Calculated results with some random noise added

* cubic carbon (space group Fd-3m, #227), defect pair of a substitutional Si impurity and a substitutional Mg impurity: approximate HSE06 binding energy for Mg_C^{×} + Si_C^{×} -> (Mg_C-Si_C)^{×} (positive = bound) 2.98 eV
* 4H-carborundum, defect pair of the F interstitial and a Be substitutional on Si: approximate HSE06 (remark: Be_Si–F_i can rearrange into a lower defect) binding energy for neutral defects (positive = bound) 4.29 eV